# Values estimated by a neural network for possibly hypothetical materials

ML-r²SCAN predicts that NiZrWP glass (atomic ratio Ni:Zr:W:P = 59:21:4:16) (remark: a learned potential made the glass; the modulus is about 15% above a fully relaxed glass's) has a Young's modulus of 132 GPa.
ML-r2SCAN+rVV10 predicts that amorphous Si26Ge28Se46 (remark: a learned potential made the glass) has a Young's modulus of 32.9 GPa.
ML-r2SCAN+rVV10 gives amorphous Ba64Ni36 oxide (remark: a learned potential made the glass) a Young's modulus of 42.3 GPa.
ML-r2SCAN+rVV10 predicts that amorphous Al48Sn28Ga24 oxide (remark: a learned potential made the glass) has a Young's modulus of 144 GPa.
ML-r2SCAN+rVV10 gives amorphous C23B24N39Si14 at 2.329 g/cm³ (remark: a learned potential made the glass) a Young's modulus of 185 GPa.
ML-r²SCAN gives FeZnSi glass (atomic ratio Fe:Zn:Si = 71:14:15) (remark: a learned potential made the glass; the modulus is about 15% above a fully relaxed glass's) a Young's modulus of 139 GPa.
ML-r²SCAN gives FeSiB glass (atomic ratio Fe:Si:B = 70:6:24) (remark: a learned potential made the glass; the modulus is about 15% above a fully relaxed glass's) a Young's modulus of 189 GPa.
ML-r²SCAN gives AlCoP glass (atomic ratio Al:Co:P = 51:37:12) (remark: a learned potential made the glass; the modulus is about 15% above a fully relaxed glass's) a Young's modulus of 154 GPa.
ML-r2SCAN+rVV10 predicts that amorphous GeSeS (atomic ratio Ge:Se:S = 33:50:17) (remark: a learned potential made the glass) has a Young's modulus of 15.8 GPa.
ML-r2SCAN+rVV10 gives amorphous Ge12.9In8.6Sn7.5Ga6.8O64.1 (remark: a learned potential made the glass) a Young's modulus of 98 GPa.
ML-r2SCAN+rVV10 predicts that amorphous SnAsTe (atomic ratio Sn:As:Te = 21:48:31) (remark: a learned potential made the glass) has a Young's modulus of 27.5 GPa.
ML-r²SCAN gives amorphous Fe-B-Co-Zr (20 at.% B, 7 at.% Co and 7 at.% Zr, balance Fe) (remark: a learned potential made the glass; the modulus is about 15% above a fully relaxed glass's) a Young's modulus of 164 GPa.
ML-r2SCAN+rVV10 predicts that amorphous Hf73Ga27 at 2.352 g/cm³ (remark: a learned potential made the glass) has a Young's modulus of 108 GPa.
ML-r2SCAN+rVV10 predicts that amorphous SiSeS (atomic ratio Si:Se:S = 12:42:46) (remark: a learned potential made the glass) has a Young's modulus of 10.6 GPa.
ML-r²SCAN gives CoNbB glass (atomic ratio Co:Nb:B = 39:32:29) (remark: a learned potential made the glass; the modulus is about 15% above a fully relaxed glass's) a Young's modulus of 207 GPa.
ML-r²SCAN predicts that amorphous FeBS (atomic ratio Fe:B:S = 62:20:18) (remark: a learned potential made the glass; the modulus is about 15% above a fully relaxed glass's) has a Young's modulus of 140 GPa.
ML-r2SCAN+rVV10 predicts that amorphous In17.8P15.8O66.3 (remark: a learned potential made the glass) has a Young's modulus of 72 GPa.
ML-r2SCAN+rVV10 gives amorphous Zr34Ta29Cr22Ti15 oxide (remark: a learned potential made the glass) a Young's modulus of 98 GPa.
ML-r2SCAN+rVV10 gives amorphous In24.7Ge12.7O62.5 (remark: a learned potential made the glass) a Young's modulus of 97 GPa.
ML-r2SCAN+rVV10 predicts that amorphous Al42Ge26Ti24Si8 oxide (remark: a learned potential made the glass) has a Young's modulus of 105 GPa.
ML-r2SCAN+rVV10 predicts that amorphous Sb40Ge5Se55 (remark: a learned potential made the glass) has a Young's modulus of 19.7 GPa.
ML-r²SCAN gives amorphous Ni46W50Mo4 (remark: a learned potential made the glass; the modulus is about 15% above a fully relaxed glass's) a Young's modulus of 189 GPa.
ML-r2SCAN+rVV10 predicts that amorphous Hf76Y24 oxide (remark: a learned potential made the glass) has a Young's modulus of 141 GPa.
ML-r2SCAN+rVV10 gives amorphous La–Sr–W–O–N (19.7 at.% La, 9.7 at.% Sr, 9.3 at.% W, 49.7 at.% O and 11.6 at.% N) (remark: a learned potential made the glass) a Young's modulus of 63 GPa.
ML-r2SCAN+rVV10 gives amorphous P17As15Se45S23 (remark: a learned potential made the glass) a Young's modulus of 14.0 GPa.
ML-r2SCAN+rVV10 gives amorphous InGeSiAs (atomic ratio In:Ge:Si:As = 39:40:9:12) (remark: a learned potential made the glass) a Young's modulus of 58 GPa.
ML-r2SCAN+rVV10 gives amorphous Si10Ge9Se81 (remark: a learned potential made the glass) a Young's modulus of 12.0 GPa.
ML-r2SCAN+rVV10 predicts that amorphous Nb20.1Hf9.9O70 (remark: a learned potential made the glass) has a Young's modulus of 86 GPa.
ML-r2SCAN+rVV10 predicts that amorphous Mo69Hf31 oxynitride with 6% N (remark: a learned potential made the glass) has a Young's modulus of 65 GPa.
ML-r2SCAN+rVV10 predicts that amorphous La54Sc35Hf11 oxide (remark: a learned potential made the glass) has a Young's modulus of 100 GPa.
ML-r²SCAN predicts that WTi glass (atomic ratio W:Ti = 57:43) (remark: a learned potential made the glass; the modulus is about 15% above a fully relaxed glass's) has a Young's modulus of 145 GPa.
ML-r2SCAN+rVV10 predicts that amorphous Ti62Ni21Si17 oxide (remark: a learned potential made the glass) has a Young's modulus of 107 GPa.